Estimated by a model fitted to DFT

estimated r2SCAN+rVV10 gives TaN(10-10) (P-6m2) on a BaNb4O6(100) (P4/mmm) substrate a separation work of 3.6 J/m². estimated r2SCAN+rVV10 predicts that C2/m Ni3Sn4(100) on P4bm Ba2TiSi2O8(110) (remark: this method failed a lab check: work of separation) has a separation work of 1.25 J/m². estimated r2SCAN+rVV10 gives SrTiN2(001) (P4/nmm) on a Cu2ZnSnS4(100) (I-4) substrate a separation work of 0.79 J/m². estimated r2SCAN+rVV10 predicts that Cu(111) (Fm-3m) on a Bi2GeTe4(0001) (R-3m) substrate (remark: this method failed a lab check: work of separation) has a separation work of 1.07 J/m². estimated r2SCAN+rVV10 predicts that NiGe(001) (Pnma) on a TaTe4(100) (P4/mcc) substrate has a separation work of 0.82 J/m². estimated r2SCAN+rVV10 predicts that Pnnm Pd2B(010) on Pmmn Cu3Al(100) has a separation work of 2.63 J/m². estimated r2SCAN+rVV10 predicts that TiIr3(110) (Pm-3m) on a HoAuSn(110) (F-43m) substrate (remark: this method failed a lab check: work of separation) has a separation work of 3.73 J/m². estimated r2SCAN+rVV10 predicts that HfB12(110) (Fm-3m) on a LuRh2(110) (Fd-3m) substrate has a separation work of 5.25 J/m². estimated r2SCAN+rVV10 gives HgIn(10-14) (R-3m) on a Co(10-10) (P6_3/mmc) substrate a separation work of 2.28 J/m². estimated r2SCAN+rVV10 predicts that SrPd5(11-21) (P6/mmm) on a BaMoO3(111) (Pm-3m) substrate has a separation work of 2.75 J/m². estimated r2SCAN+rVV10 predicts that Im-3m Li(111) on P63/mmc GaS(0001) (remark: this method failed a lab check: work of separation) has a separation work of 0.68 J/m². estimated r2SCAN+rVV10 predicts that FeSi(100) (P2_13) on a GaSb(100) (F-43m) substrate has a separation work of 2.26 J/m². estimated r2SCAN+rVV10 gives CaAl4O7(100) (C2/c) on a ZnSiO3(100) (C2/c) substrate a separation work of 1.63 J/m². estimated r2SCAN+rVV10 gives Ta5B6(111) (Cmmm) on a Rh(110) (Fm-3m) substrate a separation work of 5.09 J/m². estimated r2SCAN+rVV10 predicts that Ac(111) (Fm-3m) on a WN(10-12) (P-6m2) substrate has a separation work of 3.08 J/m². estimated r2SCAN+rVV10 gives Th(110) (Fm-3m) on a PtCoO2(01-12) (R-3m) substrate a separation work of 3.31 J/m². estimated r2SCAN+rVV10 gives CoSn(10-10) (P6/mmm) on a BaS3(100) (P-42_1m) substrate (remark: this method failed a lab check: work of separation) a separation work of 1.57 J/m². estimated r2SCAN+rVV10 gives TaB2(0001) (P6/mmm) on a LaPt2(111) (Fd-3m) substrate a separation work of 3.74 J/m². estimated r2SCAN+rVV10 predicts that TiSi2(010) (Fddd) on a NbB2(0001) (P6/mmm) substrate has a separation work of 4.19 J/m². estimated r2SCAN+rVV10 gives Ti2Se(100) (Pnnm) on a FeRh(110) (Pm-3m) substrate a separation work of 3.18 J/m². estimated r2SCAN+rVV10 gives TiSi2(021) (Cmcm) on a NaInSe2(10-11) (R-3m) substrate (remark: this method failed a lab check: work of separation) a separation work of 0.9 J/m². estimated r2SCAN+rVV10 gives Fm-3m ZrO2(111) on P21/c SrBiO3(011) a separation work of 0.85 J/m². estimated r2SCAN+rVV10 gives PtSb(10-10) (P6_3/mmc) on a TlBr(110) (Pm-3m) substrate (remark: this method failed a lab check: work of separation) a separation work of 0.4 J/m². estimated r2SCAN+rVV10 gives I-42m Cu2CdSiTe4(103) on Fm-3m LiBr(100) a separation work of 0.2 J/m². estimated r2SCAN+rVV10 predicts that IrF3(10-14) (R-3c) on a SnSe(111) (Cmcm) substrate has a separation work of 2.27 J/m². estimated r2SCAN+rVV10 predicts that the Pt(111)–IrSi(011) (MnP structure) interface (remark: this method has passed no lab check, and failed one on pairs that react) has an ideal work of separation (W_sep) of 3.56 J/m². estimated r2SCAN+rVV10 predicts that P42/mnm MgTa2O6(101) on P-4m2 HgCdTe2(100) [zincblende (110)] has a separation work of 0.37 J/m². estimated r2SCAN+rVV10 predicts that Ta5Si3(101) (I4/mcm) on a SnWO4(010) (Pnna) substrate (remark: this method failed a lab check: work of separation) has a separation work of 2.21 J/m². estimated r2SCAN+rVV10 gives LaOCl(001) (P4/nmm) on a SrBi2O4(100) (C2/m) substrate a separation work of 0.23 J/m². estimated r2SCAN+rVV10 predicts that V5Si3(100) (I4/mcm) on an YSi(111) (Cmcm) substrate has a separation work of 3.09 J/m². estimated r2SCAN+rVV10 gives VB2(10-11) (P6/mmm) on a ZrTe5(010) (Cmcm) substrate a separation work of 0.67 J/m². estimated r2SCAN+rVV10 gives Li(111) (Im-3m) on a NiB(110) (Cmcm) substrate a separation work of 2.98 J/m².